# Machine-learning estimates for known or invented materials (not simulated directly)

Q: What does ML-r2SCAN+rVV10 with HSE06 band edges give for a Sb_Cr center in MgCoCrS4 (Imma) (remark: further charges may be stable)?
A: The transition level above valence band (0/-1) is 1.91 eV.